Estimates from a network trained on simulations for real and hypothetical materials (not simulated directly):

When Ba3Ca3Zr4O14 (space group Cm) is calculated with ML-DD-RSH-CAM, the estimated band gap is 6.17 eV. When amorphous Co–Y–B alloy (61 at.% Co, 15 at.% Y and 24 at.% B) is calculated with ML-DFT (r2SCAN) (remark: a learned potential made the glass), the formation energy is -0.08 eV/atom. When 1L phosphorene on an Y(0001) electrode is calculated with ML-r2SCAN+rVV10, the unrelaxed work of separation is 3.87 J/m². When bilayer Cu2WS4 is calculated with ML-r2SCAN+rVV10 (remark: this method failed a lab check), the work of separation is 0.274 J/m². When Ca4Tl2Cu2Ir2WO18 (space group P-1) is calculated with ML-DFT (r2SCAN), the electronic permittivity is 8.2. When the ordered Cd0.25Mg0.75Te (210) surface (space group P-43m) (from the bulk band edges) is calculated with ML-r2SCAN+rVV10, the ionization potential is 6.33 eV. We ran ML-DFT (r2SCAN) on BeCdZn2P4 (space group P21) and found that its hole mass is 0.48 m_e. When the LiMg2BO4 (110) surface (space group Pnma) is calculated with ML-DFT (r2SCAN), the ionization potential is 5.09 eV. When amorphous Si56Al28Sc16 oxide is calculated with ML-DFT (r2SCAN) (remark: a learned potential made the glass), the formation energy is -3.08 eV/atom. When a-SiCaON (28 at.% Si, 16.5 at.% Ca, 21.7 at.% O and 33.9 at.% N) is calculated with ML-DFT (r2SCAN) (remark: a learned potential made the glass), the static dielectric constant is 10.7. When paired Se-on-Ca and Ca-on-Se antisites in CaMnHf2Se6 (space group Cmc2_1) (charge: 0) is calculated with ML-r2SCAN+rVV10, the energy to exchange two nearby atoms is 3.50 eV. When 1L WSSe (Se side down) on a TiS2 electrode is calculated with ML-r2SCAN+rVV10, the unrelaxed work of separation is 0.30 J/m². We ran ML-DFT (r2SCAN) on a Ti3Al gate on amorphous ZrO2 (remark: a learned potential made the glass) and found that its unrelaxed work of separation is 4.11 J/m². We ran ML-r2SCAN+rVV10 on MgCdSnAs2 (space group P-1) and found that its hole mass is 0.49 m_e. We ran ML-hybrid DFT (HSE06) on Mg3RuO5 (space group Cc) (remark: without LO-TO splitting) and found that its highest zone-center phonon is 713 cm-1. When RbYIn2Cl6 (space group R-3m) (temperature: 300) is calculated with ML-r2SCAN+rVV10, the mean lattice thermal conductivity with one isotope of each element at 300 K by the Boltzmann equation in r2SCAN is 0.34 W/(m K). When F vacancy in BaAlF5 (space group P21/c) is calculated with ML-r2SCAN with HSE06 band edges (remark: further charges may be stable), the transition level above valence band (+1/0) is 7.63 eV. When Ca3ScCo2Bi4Pt8 (space group C2/m) is calculated with ML-r2SCAN+rVV10, the plasma frequency is 2.65 eV. We ran ML-r2SCAN with HSE06 band edges on Nb on V's site in NbVO5 (space group P21/c) (in the growth that favours it most) (remark: further charges may be stable) and found that its formation energy with Fermi level in mid gap is 0.72 eV. We ran ML-hybrid DFT (HSE06) on Ag2Sb2Pb2WO11 (space group P21/c) and found that its estimated band gap is 2.66 eV. When VSi2O6 (space group Pbca) is calculated with ML-r2SCAN+U, the bulk modulus is 73 GPa. We ran ML-DFT (r2SCAN) on the Ag2GeTeS2 (110) surface (space group Imm2) (from the bulk band edges) and found that its ionization potential is 5.47 eV. When AcGd3BH3O9 (space group P42/m) is calculated with ML-hybrid DFT (HSE06), the electronic permittivity is 3.58. When an amorphous Ba2Ga2O5 gate dielectric on 4H-SiC is calculated with ML-r2SCAN with hybrid band edges (remark: a learned potential made the glass; this method failed a lab check), the electron barrier is -0.05 eV.